Au4Co3 (#12) by ML-r²SCAN => formation energy 0.13 eV/atom